These calculated values have been blurred a little, so none is exact

compound  symmetry  system  functional  result
rhombohedral lanthanum aluminium oxide  R3̄c  Heᵢ diffusion, net charge 0  approximate r2SCAN  migration barrier for 3D diffusion 1.1 eV
ZrO2  P21/c  He migration by the interstitial mechanism, monoclinic, charge 0  approximate r2SCAN  E_mig within the (1 0 0) plane 1.2 eV
bixbyite yttrium sesquioxide  Ia3̄  Siᵢ diffusion, net charge 0  approximate r2SCAN  migration barrier for 3D diffusion 1.68 eV